amorphous Ta59Si30Ge11 oxide / ML-r²SCAN+rVV10 (remark: a learned potential made the glass) / mass density 5.6 g/cm^3
amorphous In34Ta32Sn19Te15 oxide / ML-r²SCAN+rVV10 (remark: a learned potential made the glass) / mass density 7.0 g/cm^3
amorphous Ge7Te66Se27 / ML-r²SCAN+rVV10 (remark: a learned potential made the glass) / mass density 5.3 g/cm^3
(TeO2)0.545(TiO2)0.318(Bi2O3)0.102(Nb2O5)0.034 glass / ML-r²SCAN+rVV10 (remark: a learned potential made the glass) / mass density 5.7 g/cm^3
amorphous Sn64Zn25Zr8In3 oxide / ML-r²SCAN+rVV10 (remark: a learned potential made the glass) / mass density 6.3 g/cm^3
(SiO2)0.93(Al2O3)0.043(Y2O3)0.027 glass / ML-r²SCAN+rVV10 (remark: a learned potential made the glass) / mass density 2.4 g/cm^3
glassy Ni65Al13Ta9Si13 / ML-r2SCAN (remark: a learned potential made the glass) / mass density 8.7 g/cm^3
Ag28Ge11Si20Te41 glass / ML-r²SCAN+rVV10 (remark: a learned potential made the glass) / mass density 6.1 g/cm^3
amorphous Ti51Si49 oxynitride with 33% N / ML-r²SCAN+rVV10 (remark: a learned potential made the glass) / mass density 3.3 g/cm^3
glassy Ca76Ti16Ta8 / ML-r2SCAN (remark: a learned potential made the glass) / mass density 2.3 g/cm^3
amorphous Ge53In10Sb37 / ML-r²SCAN+rVV10 (remark: a learned potential made the glass) / mass density 5.8 g/cm^3
glassy Co92Ta8 / ML-r2SCAN (remark: a learned potential made the glass) / mass density 10.0 g/cm^3
(La2O3)0.88(Y2O3)0.12 glass / ML-r²SCAN+rVV10 (remark: a learned potential made the glass) / mass density 6.1 g/cm^3
As4Te50S46 glass / ML-r²SCAN+rVV10 (remark: a learned potential made the glass) / mass density 4.4 g/cm^3
Zn32Sb30Se38 glass / ML-r²SCAN+rVV10 (remark: a learned potential made the glass) / mass density 5.4 g/cm^3
Hf0.66Si0.22Zr0.12O0.669N0.887 glass / ML-r²SCAN+rVV10 (remark: a learned potential made the glass) / mass density 8.2 g/cm^3
Si0.49Mg0.31Zn0.2O0.554N0.624 glass / ML-r²SCAN+rVV10 (remark: a learned potential made the glass) / mass density 3.3 g/cm^3
(SrO)0.691(SnO2)0.245(P2O5)0.064 glass / ML-r²SCAN+rVV10 (remark: a learned potential made the glass) / mass density 4.8 g/cm^3
amorphous Lu51Zr45W4 oxide / ML-r²SCAN+rVV10 (remark: a learned potential made the glass) / mass density 7.4 g/cm^3
glassy Co77Au6B17 / ML-r2SCAN (remark: a learned potential made the glass) / mass density 9.3 g/cm^3
Si0.56Ca0.39Y0.05O0.68N0.603 glass / ML-r²SCAN+rVV10 (remark: a learned potential made the glass) / mass density 3.0 g/cm^3
(SiO2)0.868(Al2O3)0.058(CaO)0.074 glass / ML-r²SCAN+rVV10 (remark: a learned potential made the glass) / mass density 2.3 g/cm^3
Ag7As32Se61 glass / ML-r²SCAN+rVV10 (remark: a learned potential made the glass) / mass density 4.8 g/cm^3
amorphous Co46P21Fe33 / ML-r2SCAN (remark: a learned potential made the glass) / mass density 7.7 g/cm^3